PaTa$_3$N$_2$O$_6$ (space group No. 19), (001) surface, from the bulk band edges / ML-hybrid DFT (HSE06) / ionization energy: 4.46 eV
Rb$_2$SiAg$_2$Pd$_2$SeS$_5$ (space group No. 2), (1-20) surface, from the bulk band edges / ML-hybrid DFT (HSE06) / ionization energy: 5.40 eV
lutetium nickel oxide (Lu$_2$NiO$_4$) (space group No. 61), (001) surface, from the bulk band edges / ML-r2SCAN+U / ionization energy: 4.94 eV
Sr$_3$Ga$_3$AgC$_3$F$_{21}$ (space group No. 2), (01-1) surface, from the bulk band edges / ML-hybrid DFT (HSE06) / ionization energy: 8.51 eV
SrTiSiO5 (space group C2/c), (111) surface, from the bulk band edges / ML-hybrid DFT (HSE06) / ionization energy: 7.76 eV
AsOF3 (space group P-1), (010) surface, from the bulk band edges / ML-r2SCAN+rVV10 / ionization energy: 9.87 eV
Na$_2$LaInW$_4$O$_{16}$ (space group No. 15), (110) surface, from the bulk band edges / ML-hybrid DFT (HSE06) / ionization energy: 8.46 eV
Sr$_6$LaRh(AlO$_3$)$_6$ (space group No. 148), (3-2-12) surface, from the bulk band edges / ML-hybrid DFT (HSE06) / ionization energy: 6.00 eV
lithium indium niobium oxide (LiInNb$_2$O$_7$) (space group No. 4), (010) surface, from the bulk band edges / ML-hybrid DFT (HSE06) / ionization energy: 8.45 eV
Pb2O3 (space group P21/c), (10-2) surface, from the bulk band edges / ML-hybrid DFT (HSE06) / ionization energy: 6.26 eV
C$_{13}$H$_{16}$N$_2$O$_3$ (space group No. 2), (001) surface, from the bulk band edges / ML-hybrid DFT (HSE06) / ionization energy: 5.72 eV
lanthanum sulfide (LaS$_2$) (space group No. 14), (100) surface, from the bulk band edges / ML-DFT (r2SCAN) / ionization energy: 5.64 eV
Ca(O$_2$)$_2$ (space group No. 10), (101) surface, from the bulk band edges / ML-hybrid DFT (HSE06) / ionization energy: 6.54 eV
indium telluride (In$_2$Te$_3$) (space group No. 141), (116) surface, from the bulk band edges / ML-hybrid DFT (HSE06) / ionization energy: 5.61 eV
barium copper zinc oxide (Ba$_9$Cu$_2$Zn$_4$O$_{14}$) (space group No. 12), (100) surface, from the bulk band edges / ML-hybrid DFT (HSE06) / ionization energy: 3.67 eV
strontium gallium oxide (Sr$_3$Ga$_2$O$_6$) (space group No. 139), (001) surface, from the bulk band edges / ML-hybrid DFT (HSE06) / ionization energy: 5.03 eV
Sc$_2$GeO$_5$ (space group No. 58), (011) surface, from the bulk band edges / ML-DFT (r2SCAN) / ionization energy: 7.25 eV
rubidium chromium oxide (Rb$_2$Cr$_4$O$_{13}$) (space group No. 14), (20-1) surface, from the bulk band edges / ML-hybrid DFT (HSE06) / ionization energy: 8.57 eV
Sr2FeNbO6 (space group P21/c), (10-1) surface, from the bulk band edges / ML-hybrid DFT (HSE06) / ionization energy: 7.12 eV
rubidium aluminum hydride (RbAlH$_4$) (space group No. 88), (101) surface, from the bulk band edges / ML-hybrid DFT (HSE06) / ionization energy: 6.64 eV
AlPS$_3$ (space group No. 162), (0001) surface, from the bulk band edges / ML-r2SCAN+rVV10 / ionization energy: 6.37 eV
erbium tantalum oxide (ErTaO$_4$) (space group No. 156), (0001) surface, from the bulk band edges / ML-hybrid DFT (HSE06) (remark: 4f levels left out) / ionization energy: 8.63 eV
Ba$_4$Sr(CN$_2$)$_4$F$_2$ (space group No. 14), (11-2) surface, from the bulk band edges / ML-hybrid DFT (HSE06) / ionization energy: 5.39 eV
In$_2$SbTeS (space group No. 12), (20-1) surface, from the bulk band edges / ML-r2SCAN+rVV10 / ionization energy: 4.99 eV